ML-r2SCAN+rVV10 with HSE06 band edges gives monolayer h-BN on HfN(100) (remark: this method failed a lab check) a Schottky barrier to the conduction band of 0.75 eV. ML-DFT (r2SCAN) predicts that the Au–Y antisite pair in Y3Au2 (R-3) (charge: 0) has an energy cost of swapping two nearby atoms of 1.81 eV. ML-DFT (r2SCAN) predicts that a dilute Au solute in Sn (I41/amd) has an enthalpy of dissolution of the solute from its elemental form of 0.14 eV. ML-DFT (r2SCAN) gives a (10-11)-oriented V6P2Se surface (P-31m) a work function φ of 3.82 eV. ML-DFT (r2SCAN) gives crystalline Al3MnN4 on amorphous ZrO2 with 7 O/nm² between them (remark: a learned potential made the glass) a work of separation with slabs frozen at the interface geometry of 4.45 J m-2. ML-r2SCAN+U predicts that Mn(BF4)F (P-4m2) (at 300 K) has a lattice contribution to thermal conductivity in the isotopically pure limit of 1.64 W/(m·K). ML-DFT (r2SCAN) gives a neutral Si-site vacancy in Ba3Zn3Si2 (Cmcm) (Si-rich) a defect formation energy of 1.63 eV. ML-DFT (r2SCAN) gives La2RuSi3 (Imm2) a bulk elastic modulus of 96 GPa.